At the ML-r2SCAN level, Tb₂OSe₂ [P2₁/c, #14] shows an elastic modulus c44 of 43.8 GPa.

According to ML-r2SCAN, La₄Sn₃ [P3₁21, #152] has an elastic modulus c44 of 27.1 GPa.

According to ML-r2SCAN, Mg4Au5Pt [P4/mmm] has an elastic modulus c44 of 52.9 GPa.

At the ML-r2SCAN level, La₂Al₃Ge [P-6m2, #187] shows an elastic modulus c44 of 57.3 GPa.

At the ML-r2SCAN level, Sr₄CaSi₂ [P6₃/mmc, #194] shows an elastic modulus c44 of 12.1 GPa.

At the ML-r2SCAN level, Hf₆TiIn [P4/mmm, #123] shows an elastic modulus c44 of 73.9 GPa.

According to ML-r2SCAN, Hf₃Pd₂SnZn₃ [P-62m, #189] has an elastic modulus c44 of 69.5 GPa.

According to ML-r2SCAN, Pd2V3 [P-3m1] has an elastic modulus c44 of 48.7 GPa.

According to ML-r2SCAN, CeMnGe [P4/nmm, #129] has an elastic modulus c44 of 46.6 GPa.

At the ML-r2SCAN level, Na₇Ir₂Te₂ [Imm2, #44] shows an elastic modulus c44 of 11.7 GPa.

At the ML-r2SCAN level, YNi4ZnGa2 [R-3m] shows an elastic modulus c44 of 38.1 GPa.

According to ML-r2SCAN+U, UCu₃Cr₄O₁₂ [P2/m, #10] has an elastic modulus c44 of 95.0 GPa.

At the ML-r2SCAN level, Y6WS12 [R-3] shows an elastic modulus c44 of 29.5 GPa.

At the ML-r2SCAN level, Ta₂CuGa₃ [P6₃/mmc, #194] shows an elastic modulus c44 of 109.8 GPa.

According to ML-r2SCAN+rVV10, CrNb₃Ga₈ [R-3m, #166] has an elastic modulus c44 of 79.8 GPa.

At the ML-r2SCAN level, SrBaZn2 [Fm-3m] shows an elastic modulus c44 of 17.7 GPa.

According to ML-r2SCAN+U, SrCo₂O₄ [P2/c, #13] has an elastic modulus c44 of 63.3 GPa.

According to ML-r2SCAN+U, MnSrGaF₆ [P312, #149] has an elastic modulus c44 of 27.5 GPa.

According to ML-r2SCAN, Rh5Au2Sn5 [I4mm] has an elastic modulus c44 of 45.3 GPa.

According to ML-r2SCAN+rVV10, HgAsO₂ [P2₁/c, #14] has an elastic modulus c44 of 13.1 GPa.

According to ML-r2SCAN+rVV10, C₈F₁₂ClN₃O [P-1, #2] has an elastic modulus c44 of 7.8 GPa.

According to ML-r2SCAN+rVV10 and r2SCAN, Zn₈TeSe₆S₄ [Amm2, #38] has an elastic modulus c44 of 25.8 GPa.

At the ML-r2SCAN level, TaMn4Zn [F-43m] shows an elastic modulus c44 of 96.3 GPa.

At the ML-r2SCAN level, TaMn₇NiGe₄ [P2₁3, #198] shows an elastic modulus c44 of 63.1 GPa.

At the ML-r2SCAN level, LaPd₃In₂ [Pmmm, #47] shows an elastic modulus c44 of 35.4 GPa.

According to ML-r2SCAN, Zn₂Fe₄CoRuC₂ [P4/mmm, #123] has an elastic modulus c44 of 78.5 GPa.

According to ML-r2SCAN, Mn5Si3-type Y₅Si₃ has an elastic modulus c44 of 55.7 GPa.

According to ML-r2SCAN, Lu₃LaSe₆ [R-3, #148] has an elastic modulus c44 of 24.0 GPa.

According to ML-r2SCAN, Pd₈Al₂Te [C2/m, #12] has an elastic modulus c44 of 50.5 GPa.

At the ML-r2SCAN level, Ca₂In [P6₃/mmc, #194] shows an elastic modulus c44 of 15.7 GPa.

According to ML-r2SCAN+rVV10, C₇H₆N₄RuS₂ [P2₁/c, #14] has an elastic modulus c44 of 9.6 GPa.

At the ML-r2SCAN level, HfNb5C4 [P-6m2] shows an elastic modulus c44 of 113.4 GPa.